Estimates, from a fitted model

# ML-estimated static dielectric constant; ML-estimated atomic volume [Å³]; ML-estimated enthalpy of formation from the elements [eV per atom]
RbCd3H8Cl7O4: 7.1 16.84 -1.27
AsNO: 7.7 14.89 -0.47
NaH4IS2 (P-1): 5.3 20.9 -0.46
Ca0.64La0.36CoO2.833: 21 10.79 -2.30
SrMg2As2: 13 25.0 -1.08
Ca3LaNb3O12: 34 13.03 -3.29
PrAl2BiO8: 13 12.79 -2.55
DyTiNbO6: 27 12.03 -3.36